Surrogate-model predictions

Calculations on a selenium–oxygen defect pair (Se_N–Oᵢ) in β-Si₃N₄ with estimated HSE yield a binding energy Eb (Se_N[1-] + Oᵢ[2-] -> (Se_N-Oᵢ)[3-], energy released on pairing) of -0.18 eV.
With estimated HSE, we obtain for a hydrogen–nitrogen defect pair (Hᵢ–Nᵢ) in MgO a binding energy Eb (Hᵢ[1-] + Nᵢ[1-] -> (Hᵢ-Nᵢ)[2-], energy released on pairing) of 0.07 eV.
With ML-predicted r²SCAN, we obtain for interstitial iodine (Iᵢ) diffusion in hexagonal La₂O₃ in P3̄m1, no. 164 (charge state -1) a migration barrier of 0.9 eV.
Calculations on a niobium–copper defect pair (Nb_Zr–Cuᵢ) in monoclinic ZrO₂ in P2₁/c, no. 14 with ML-predicted HSE yield a binding energy Eb (Fermi level at the host's own trapped hole's level, energy released on pairing) of -0.3 eV.